Machine-learning estimates, not calculations

4H-silicon carbide, C–Ti complex (C_{i}–Ti_{Si})
functional: ML-predicted hybrid DFT (HSE06)
remark: shallow levels aren't counted
(−/2−) charge transition level above the VBM: 2.74 eV

polar orthorhombic hafnia in Pca21, W–Br complex (WHf–BrO)
functional: estimated hybrid DFT (HSE06)
remark: shallow levels aren't counted
(4−/5−) charge transition level above the VBM: 5.55 eV

2H-molybdenum disulphide in P63/mmc, Lu–In complex (LuMo–InMo)
functional: ML-estimated hybrid DFT (HSE06)
remark: shallow levels aren't counted
(−/2−) charge transition level above the VBM: 0.39 eV

ceria (CeO2), Fe on Ce's site next to a vacancy of O
functional: surrogate hybrid DFT (HSE06)
remark: shallow levels aren't counted
(+/0) charge transition level above the VBM: 2.14 eV

zinc-blende GaSb in F-43m, interstitial Li next to interstitial Li
functional: ML-estimated hybrid DFT (HSE06)
remark: shallow levels aren't counted
(2+/0) charge transition level above the VBM: 0.66 eV

alpha-quartz silica, F–Li complex (F_{i}–Li_{Si})
functional: surrogate hybrid DFT (HSE06)
remark: shallow levels aren't counted
(+/0) charge transition level above the VBM: 1.1 eV

gallium nitride, Cl–In complex (Cl_{i}–In_{Ga})
functional: ML-hybrid DFT (HSE06)
remark: shallow levels aren't counted
(+/0) charge transition level above the VBM: 2.3 eV

monoclinic zirconium dioxide in P21/c, Si–Al complex (SiZr–AlZr)
functional: estimated hybrid DFT (HSE06)
remark: shallow levels aren't counted
(−/3−) charge transition level above the VBM: 5.05 eV

β-silicon nitride, Sn–C complex (SnSi–CN)
functional: ML-hybrid DFT (HSE06)
remark: shallow levels aren't counted
(0/−) charge transition level above the VBM: 2.06 eV

CaF2 in Fm-3m, C on F's site next to a vacancy of Ca
functional: surrogate hybrid DFT (HSE06)
remark: shallow levels aren't counted
(3+/+) charge transition level above the VBM: 3.66 eV

indium phosphide, Ni–B complex (Ni_{i}–B_{In})
functional: estimated hybrid DFT (HSE06)
remark: shallow levels aren't counted
(2+/+) charge transition level above the VBM: 0.29 eV

α-Al2O3 in R-3c, Sc on Al's site next to interstitial O
functional: surrogate hybrid DFT (HSE06)
remark: shallow levels aren't counted
(0/2−) charge transition level above the VBM: 4.1 eV

HfZrO4 in Pc, Se on O's site next to interstitial Be, an ordered alloy
functional: estimated hybrid DFT (HSE06)
remark: shallow levels aren't counted
(2−/4−) charge transition level above the VBM: 5.55 eV

cubic Sc2O3 in Ia-3, interstitial Cr next to interstitial H
functional: ML-predicted hybrid DFT (HSE06)
remark: shallow levels aren't counted
(3+/2+) charge transition level above the VBM: 2.74 eV

cubic yttria in Ia-3, vacancy–Be complex (VO–BeY)
functional: estimated hybrid DFT (HSE06)
remark: shallow levels aren't counted
(−/3−) charge transition level above the VBM: 5.45 eV

silicon, Zn–In complex (ZnSi–InSi)
functional: estimated hybrid DFT (HSE06)
remark: shallow levels aren't counted
(+/0) charge transition level above the VBM: 0.01 eV